Surrogate-model predictions for possibly hypothetical materials (not first-principles results)

BaCaMg4Sb2P2 (space group P-1) by ML-r2SCAN+rVV10 and r2SCAN → mean longitudinal optical phonon energy 26.6 meV
RhFeAl$_7$Sr$_6$ (space group P$\bar{3}$, #147) by ML-r2SCAN → interband part of Im ε(ω) at a photon energy of 0.5 eV 47
CuAl$_3$Fe$_2$ (space group C2/m, #12) by ML-r2SCAN → DOS at the Fermi level 0.341 per eV per atom
Al$_2$Rh$_2$Gd (space group P4/mbm, #127) by ML-r2SCAN → VLT (10 nm film) 28.6 %
Al$_2$Ca$_3$P$_4$ (space group C2/c, #15) by ML-GW (G0W0@r2SCAN) → estimated smallest direct band-gap energy E$_g$,dir 2.37 eV
HgCd$_3$Te$_9$S$_2$ (space group R$\bar{3}$, #148) by ML-r2SCAN+rVV10 shifted to the HSE06 gap → direct absorption coefficient at 589 nm 27.1 per μm
GaCu$_3$ (space group P4/mmm, #123) by ML-r2SCAN → v$_l$ 4.73 km s⁻¹
Rh$_7$Ga$_7$Ca$_8$ (space group P$\bar{1}$, #2) by ML-r2SCAN → R(450 nm) 48.5 %
Sr2Au2ZnO2Se2 (space group I4/mmm) by ML-r2SCAN → vibrational free energy at 600 K -184 meV/atom
RuNiTaB$_2$ (space group Imm2, #44) by ML-r2SCAN (remark: probably metallic, and in good metals electrons carry most of the heat) → κ$_{ph}$,min 1.66 W/m·K
Au$_3$Pt$_{24}$Ru$_3$Cu$_7$ (space group P6$_3$/mmc, #194) by ML-r2SCAN → R(450 nm) 66.2 %
Mo$_6$SnMg$_3$S$_{16}$ (space group R$\bar{3}$m, #166) by ML-r2SCAN → modulus of elasticity in tension 89 GPa